ML-r2SCAN+rVV10 predicts that a bilayer of MgMoTeO₆ (remark: this method failed a lab check) has a separation energy per unit area of 0.513 J m-2.
ML-r2SCAN with hybrid band edges gives the a-Lu₀.₈Sr₀.₂O₁.₄–4H-SiC interface (remark: a learned potential made the glass; this method failed a lab check) a conduction band offset (Lu₀.₈Sr₀.₂O₁.₄ relative to 4H-SiC) of -0.14 eV.
ML-r²SCAN gives orthorhombic Y₆AlCo₁₆Cu₈ (Amm2) a formation energy from the elements of -0.12 eV atom⁻¹.
ML-r²SCAN gives hexagonal Ba₂Ac₃Si₃O₁₂F (P6₃/m) a static dielectric constant of 12.4.
an ML model of the study of a defect (r2SCAN, against HSE06's band edges) gives N on O's site in IrPtTaO6 (P-31c) (remark: further charges may be stable) a defect formation energy (DFE) with EF at the center of the band gap, under defect-favoring growth conditions of 2.90 eV.
an ML model of a dielectric-dependent hybrid + SOC gives Sr0.5Pb0.5SnO3/SrHfO3 on SrSnO3(001) (remark: this method failed a lab check) a hole barrier from Sr₀.₅Pb₀.₅SnO₃ into SrHfO₃ of 0.95 eV.
ML-HSE predicts that NiGeF6 (P312) has an estimated bandgap energy of 6.29 eV.
ML-HSE predicts that a S monovacancy (VS) in hexagonal ferrous sulfide (P6₃mc) (remark: further charges may be stable) has an ε(0/−) − Ev of 1.73 eV.